Surrogate-model predictions

crystal  functional  remark  interfacial work of separation [J m-2]
mercury polonide (110)/Nb3B4(001) interface  surrogate r2SCAN+rVV10  -  2.8
HfMo2(110)/yttrium monosilicide (001) interface  surrogate r2SCAN+rVV10  -  3
Imma Zn2SnO4(100) [spinel (110)] on P21/m ZrS3(001)  surrogate r2SCAN+rVV10  -  0.5
potassium fluoride (100)/Ba2PdF6(100) interface  surrogate r2SCAN+rVV10  -  0.4
cadmium germanium arsenide (100)/thallium fluoride (100) interface  surrogate r2SCAN+rVV10  -  0.3
Ni2In3(10-10)/tetragonal barium titanate (110) interface  surrogate r2SCAN+rVV10  this method failed a lab check: work of separation  0.9
gold(100)/boron subphosphide (10-11) interface  surrogate r2SCAN+rVV10  this method failed a lab check: work of separation  2.7
P63/mmc Ru(0001) on R-3m Ba3V2O8(0001)  surrogate r2SCAN+rVV10  this method failed a lab check: work of separation  0.5